## Zr₁₈Na₈N₂₇ (space group P-3m1)
ML-r2SCAN results
estimated energy band gap: 0.00 eV

## non-crystalline As₃Cr₁₁Se₈₆
an ML model of a learned potential results
mass density (ρ): 4.08 g/cm^3

## Na₃SiH₃F₇ (space group P-42m), absolute temperature 300 K
ML-r2SCAN+rVV10 results
isotopically pure lattice thermal conductivity: 1.43 W/mK

## CaTl on amorphous Al2O3
ML-r2SCAN results
remark: a learned potential made the glass; this method failed a lab check
effective gate work function φm,eff: 3.36 eV

## AuLiF₄ (space group P2₁/c)
ML-HSE06 results
clamped-ion dielectric permittivity ε(∞): 2.53

## SrSiF6·2H2O (space group C2/m), F and Sr on each other's sites, charge: 0
ML-r2SCAN results
energy required to interchange two atoms on nearby lattice sites: 5.73 eV

## Mg0.25Zn0.75O/Al0.5Ga0.5N on GaN(0001)
ML-HSE06+SOC results
remark: this method failed a lab check
conduction band discontinuity ΔEc (positive if higher in Al₀.₅Ga₀.₅N): 0.62 eV

## Hg0.5625Zn0.4375S0.5Se0.5/Si on Si0.96Ge0.04(001)
ML-HSE06+SOC results
remark: this method failed a lab check
conduction band discontinuity ΔEc (positive if higher in Si): 0.55 eV

## GaPb₂F₇(0 1 1) (space group P2₁/c), from the bulk band edges
ML-HSE06 results
valence band maximum below the vacuum level: 8.40 eV

## URbO₃Cl (space group P2₁/m), absolute temperature 300 K
ML-r2SCAN results
isotopically pure lattice thermal conductivity: 1.03 W/mK

## Ho₇GaO₁₂ (space group C2/c), Ga-on-Ho antisite defect
ML-r2SCAN with HSE06 band edges results
remark: further charges may be stable; 4f levels left out
E(0/1−) - E_VBM: 4.65 eV

## BS₄ (space group C2/c)
ML-r2SCAN and r2SCAN+rVV10 results
static relative permittivity: 4.98

## amorphous SiO2/HfO2 with an oxide layer of 75% Ge and 25% Ga
ML-r2SCAN results
remark: a learned potential made the glass; this method failed a lab check; the HfO2 is largely crystalline
Vth change: -0.006 V

## amorphous B0.6Sn0.4O1.46N0.16 on GaN
ML-r2SCAN with hybrid band edges results
remark: a learned potential made the glass; this method failed a lab check
conduction band discontinuity ΔEc (positive if higher in B₀.₆Sn₀.₄O₁.₄₆N₀.₁₆): 1.02 eV

## Rh₃PdNi₃Ta₃Ba₂ (space group P-3m1)
ML-r2SCAN results
rigidity modulus: 31.1 GPa

## RhCa₂Si (space group P2₁/c)
ML-r2SCAN results
rigidity modulus: 23.0 GPa